Estimated by a model fitted to DFT

Within surrogate r2SCAN+rVV10, Y3Ge5(011) [Fdd2] deposited on FeNi(100) [P4/mmm] is found to have a work of separation (WoS) of 3.03 J m⁻². SrGa4(101) [I4/mmm] deposited on CuInO2(11-20) [R-3m] was studied in surrogate r2SCAN+rVV10 (remark: this method failed a lab check: work of separation), where its work of separation (WoS) equals 1.55 J m⁻². Within surrogate r2SCAN+rVV10, Ti2N(111) [P4_2/mnm] deposited on YGe3(010) [Cmcm] is found to have a work of separation (WoS) of 3.62 J m⁻². Within surrogate r2SCAN+rVV10, Fm-3m ThN(110) on Cmc21 Al4CO4(110) (remark: this method failed a lab check: work of separation) is found to have a work of separation (WoS) of 1.45 J m⁻². R-3 MgPdF6(0001) on Pnma TlAgTe(001) was studied in surrogate r2SCAN+rVV10, where its work of separation (WoS) equals 1.48 J m⁻². Ni3Si(100) [Pm-3m] deposited on YbPd(111) [Pm-3m] was studied in surrogate r2SCAN+rVV10, where its work of separation (WoS) equals 3.31 J m⁻². Cr2AlC(10-10) [P6_3/mmc] deposited on Ni2In3(01-11) [P-3m1] was studied in surrogate r2SCAN+rVV10, where its work of separation (WoS) equals 1.96 J m⁻². Within surrogate r2SCAN+rVV10, Mo5Si3(100) [I4/mcm] deposited on Xe(100) [Fm-3m] (remark: this method failed a lab check: work of separation) is found to have a work of separation (WoS) of 0.34 J m⁻². the V(110)/andalusite-structured Al2SiO5(101) interface was studied in surrogate r2SCAN+rVV10 (remark: this method failed a lab check: a work of adhesion's change between two substrates), where its interfacial cleavage energy equals 1.83 J m⁻². Within surrogate r2SCAN+rVV10, YSi2(101) [I4_1/amd] deposited on MoO3(100) [Pnma] (remark: this method failed a lab check: work of separation) is found to have a work of separation (WoS) of 2.66 J m⁻². Ti2AlN(0001) [P6_3/mmc] deposited on InS(010) [Pnnm] was studied in surrogate r2SCAN+rVV10 (remark: this method failed a lab check: work of separation), where its work of separation (WoS) equals 3.89 J m⁻². Within surrogate r2SCAN+rVV10, SrGa4(112) [I4/mmm] deposited on PtSn2(110) [Fm-3m] is found to have a work of separation (WoS) of 1.28 J m⁻². Within surrogate r2SCAN+rVV10, LaMg(110) [Pm-3m] deposited on Pt2Ge3(100) [Pnma] is found to have a work of separation (WoS) of 3.03 J m⁻². Bi2SiO5(100) [Cmc2_1] deposited on KLaO2(10-14) [R-3m] was studied in surrogate r2SCAN+rVV10, where its work of separation (WoS) equals 1.22 J m⁻². GaAs(100) [F-43m] deposited on Si3Ge(210) [P-4m2] [diamond structure (310)] was studied in surrogate r2SCAN+rVV10, where its work of separation (WoS) equals 1.95 J m⁻². YB12(110) [Fm-3m] deposited on Ca(110) [Fm-3m] was studied in surrogate r2SCAN+rVV10, where its work of separation (WoS) equals 2.81 J m⁻². Ca4Sb2O(001) [I4/mmm] deposited on Ba2ZnAs2(010) [Ibam] was studied in surrogate r2SCAN+rVV10, where its work of separation (WoS) equals 0.9 J m⁻². Within surrogate r2SCAN+rVV10, LaSe(100) [Fm-3m] deposited on Mo2B(001) [I4/mcm] is found to have a work of separation (WoS) of 2 J m⁻². Within surrogate r2SCAN+rVV10, Fm-3m VH2(111) on P63/mmc ZrNi3(0001) is found to have a work of separation (WoS) of 3.16 J m⁻². Within surrogate r2SCAN+rVV10, Ni2B(101) [I4/mcm] deposited on CaZn2As2(10-11) [P-3m1] (remark: this method failed a lab check: work of separation) is found to have a work of separation (WoS) of 2.11 J m⁻². V(110) [Im-3m] deposited on CaSO4(001) [Cmcm] was studied in surrogate r2SCAN+rVV10 (remark: this method failed a lab check: work of separation), where its work of separation (WoS) equals 0.72 J m⁻². Y2BiO2(103) [I4/mmm] deposited on HoTl(110) [Pm-3m] was studied in surrogate r2SCAN+rVV10, where its work of separation (WoS) equals 1.45 J m⁻². RuAs2(101) [Pnnm] deposited on ZnIn2Te4(100) [I-4] was studied in surrogate r2SCAN+rVV10, where its work of separation (WoS) equals 0.96 J m⁻². SrS2(112) [I4/mcm] deposited on KZnF3(100) [Pm-3m] was studied in surrogate r2SCAN+rVV10, where its work of separation (WoS) equals 1.08 J m⁻².